ML-r2SCAN meta-GGA predicts that Rb2LaZn3GePbS7 (P-1) has a ΔH_f of -1.18 eV atom⁻¹.
ML-r²SCANh gives ordered CdTe0.75S0.25 (Pmc21) a low-frequency dielectric constant of 9.8.
ML-r²SCAN+rVV10 gives the (11-1) surface of Cs3GeSe3 (C2/c) an E_vac − E_VBM of 3.37 eV.
ML-r2SCAN meta-GGA gives nitrogen in rhodium at 600 K a grain-boundary segregation free energy ΔG_seg of -0.90 eV.
ML-r2SCAN meta-GGA predicts that Pd2AuSb (Pmn21) has a K_0 of 135 GPa.
ML-r2SCAN meta-GGA gives Cr3Ge (Pm-3n) (remark: without LO-TO splitting) a top zone-centre optical mode of 298 cm-1.
ML-HSE06 hybrid DFT gives Ca2Mg4Fe3Ag3Se12 (Pnnm) a clamped-ion dielectric permittivity ε(∞) of 7.08.
ML-r²SCAN+rVV10 with HSE06 band edges predicts that P63mc MgTe(10-10) covered by Pm-3m PrCd(100), fit 3 (remark: this method failed a lab check; 4f levels left out) has an electron Schottky barrier of 0.80 eV.
ML-r²SCAN+rVV10 with HSE06 band edges predicts that P4/mmm NbRu(101) on F-43m ErAuSn(100) (remark: this method failed a lab check; 4f levels left out) has an electron Schottky barrier of 0.19 eV.
ML-r2SCAN meta-GGA predicts that a crystalline Hf3TiC4/a-HfSiO4 stack, with 7 O/nm² at the interface (remark: a learned potential made the glass; this method failed a lab check) has a WF_eff of 4.06 eV.
ML-r²SCAN+rVV10 gives P6/mmm CoSn(0001) on an I4/mcm Nb5Si3(110) substrate (remark: this method failed a lab check) a W_sep of 4.37 J m-2.
ML-r2SCAN meta-GGA predicts that TiSb on AlGaAs2(001) has a specific interfacial energy of 0.59 J m-2.
ML-r2SCAN meta-GGA predicts that the CaLaC2(10-14) surface (R-3m) has a work function φ of 2.47 eV.
ML-r²SCAN+rVV10 with HSE06 band edges predicts that I41/amd YSi2(001) on R-3m Bi2Te2S(0001) (remark: this method failed a lab check) has an electron Schottky barrier of -0.67 eV.
ML-HSE06 hybrid DFT predicts that the (110) surface of PCS3 (P21/c) (from the bulk band edges) has an E_vac − E_VBM of 6.66 eV.
ML-r²SCAN+rVV10 gives Pnma CaTiO3(010) on F-43m BN(100) (remark: this method failed a lab check) a W_sep of 2.92 J m-2.
ML-r2SCAN meta-GGA predicts that BiCu3O6 (Cmmm) has an ω_p of 1.61 eV.
ML-r²SCAN with HSE06 band edges predicts that Na in an interstitial position in IrSbS (Pbca) (at the allowed chemical potentials that minimize its formation energy) (remark: further charges may be stable) has a formation energy for E_F in the middle of the band gap of 2.58 eV.
ML-r²SCAN+rVV10 gives BeGaSi8NO15 (P4/nmm) a ΔH_f of -2.73 eV atom⁻¹.
ML-r2SCAN meta-GGA gives the neutral Co vacancy in Ba2Mg8Ti7Co6 (P4/nmm) (Co-rich) a formation energy of 1.01 eV.
ML-r2SCAN meta-GGA predicts that Al0.51Mg0.34Si0.15O1.41 glass (remark: a learned potential made the glass) has a DC dielectric constant of 8.1.
ML-r2SCAN meta-GGA predicts that YAlSi2Ga4 (I-42m) has a ΔH_f of -0.17 eV atom⁻¹.
ML-r2SCAN meta-GGA predicts that Si3Sb4Se9S3 (R3c) has a ΔH_f of -0.42 eV atom⁻¹.
ML-r²SCAN with HSE06 band edges predicts that Ge substituting for Bi in Bi2WO6 (Pca21) (at the allowed chemical potentials that minimize its formation energy) (remark: further charges may be stable) has a formation energy for E_F in the middle of the band gap of 1.32 eV.
ML-r²SCAN+rVV10 with HSE06 band edges predicts that F-43m NdPdBi(110) covered by P6/mmm NdGa2(10-11) (remark: this method failed a lab check; 4f levels left out) has an electron Schottky barrier of 0.24 eV.
ML-r2SCAN meta-GGA predicts that niobium in iridium at 450 K has a grain-boundary segregation free energy ΔG_seg of -0.36 eV.
ML-r²SCAN+rVV10 with HSE06 band edges gives F-43m BP(110) covered by Fd-3m LaNi2(111) (remark: this method failed a lab check) an electron Schottky barrier of 1.25 eV.
ML-r²SCAN with HSE06 band edges predicts that C substituting for O in Sc2O3 (Pbcn) (remark: further charges may be stable) has a (0/1-) defect level above the top of the valence band of 3.05 eV.
ML-HSE06 hybrid DFT predicts that Gd2SCl4 (C2/c) has a clamped-ion dielectric permittivity ε(∞) of 4.18.
ML-r2SCAN meta-GGA predicts that Y5Sn3 on β-Ga2O3(-201) has a specific interfacial energy of -4.57 J m-2.
ML-r2SCAN meta-GGA predicts that ZnWSe4 (P2/c) has an ion-clamped dielectric constant (r²SCAN) of 11.9.
ML-r²SCAN+rVV10 gives In2AcSe (I-43m) a K_0 of 48.2 GPa.